Values estimated by a neural network for materials that may not exist (not simulated directly)

Sc2Ti2MoIn [R3m], (01-15) surface / ML-r2SCAN meta-GGA / work function 3.8 eV